Surrogate-model predictions

Crystal & Theory & Remark & Interfacial work of separation [J m-2] \\
\hline
TaAs₂(201̄) covered by YZn(100) & surrogate r2SCAN+rVV10 & - & 3.35 \\
hexagonal NbN(101̄0) covered by LaCd(111) & surrogate r2SCAN+rVV10 & - & 2.13 \\
NiSi₃P₄(100) covered by TiSi₂(010) [Cmcm] & surrogate r2SCAN+rVV10 & this method failed a lab check: work of separation & 2.27 \\
BaTi₂O₅(101̄) covered by FeCo(110) & surrogate r2SCAN+rVV10 & this method failed a lab check: work of separation & 1.47 \\